{"compound": "PrO(NO3)", "space_group": "P63/m", "method": "ML-r2SCAN and HSE06", "electronic contribution to the dielectric constant": 3.11}
{"compound": "La2BP6N13", "space_group": "Pc", "method": "ML-r2SCAN meta-GGA", "electronic contribution to the dielectric constant": 4.74}
{"compound": "Mg2InSbO6", "space_group": "R3", "method": "ML-HSE06 hybrid DFT", "electronic contribution to the dielectric constant": 3.58}
{"compound": "Rb9CdPb3AuCl20", "space_group": "P-1", "method": "ML-r2SCAN meta-GGA", "high-frequency dielectric constant ε∞ (r2SCAN)": 3.15}
{"compound": "Ca6Gd2Cd3O12", "space_group": "Fd-3m", "method": "ML-r2SCAN meta-GGA", "electronic contribution to the dielectric constant": 3.89}
{"compound": "Tb6V4Co3Po6S6O51", "space_group": "C2", "method": "ML-r2SCAN+U and HSE06", "electronic contribution to the dielectric constant": 3.80}
{"compound": "Pb8IBrF14", "space_group": "Cmc21", "method": "ML-HSE06 hybrid DFT", "electronic contribution to the dielectric constant": 3.65}
{"compound": "Zr2TiSnO8", "space_group": "I-4", "method": "ML-r2SCAN meta-GGA", "high-frequency dielectric constant ε∞ (r2SCAN)": 5.20}